Estimates from a network trained on simulations.

Within ML-r2SCAN, Lu1 Os6 Si4 V2 in Immm, orthorhombic is found to have a formation energy per atom of -0.5 eV/atom.

glassy Si<sub>0.74</sub>B<sub>0.26</sub> (2.428 g/cm3) was studied in ML-r2SCAN+rVV10 (remark: a learned potential made the glass), where its elastic modulus (E) equals 137 GPa.

Within ML-r2SCAN+U, lutetium digermanate (Lu<sub>2</sub>Ge<sub>2</sub>O<sub>7</sub>) in Fddd, orthorhombic (remark: without LO-TO splitting) is found to have a highest optical phonon frequency at Γ of 907 1/cm.

Within ML-r2SCAN+rVV10, cubic RuS<sub>2</sub>(100)/cubic C(100) (remark: this method failed a lab check) is found to have a work of separation of 3.0 J m⁻².

Bi2 Gd3 K8 Nd3 Se16 in P2<sub>1</sub>, monoclinic was studied in ML-r2SCAN+rVV10, where its electron effective mass m* equals 1.3 m0.

A neutral Ca vacancy in CaNiV2O7 in P21/c (Ca-rich) was studied in ML-r2SCAN+U, where its formation energy equals 10.7 eV.

Within ML-r2SCAN+rVV10, glassy Zn<sub>0.73</sub>Al<sub>0.16</sub>Ga<sub>0.11</sub>O<sub>1.135</sub> (remark: a learned potential made the glass) is found to have an elastic modulus (E) of 95 GPa.

Al1 La1 Si1 Sr1 Te2(0001) surface in R-3m, rhombohedral was studied in ML-r2SCAN+rVV10, where its ionisation energy equals 6.0 eV.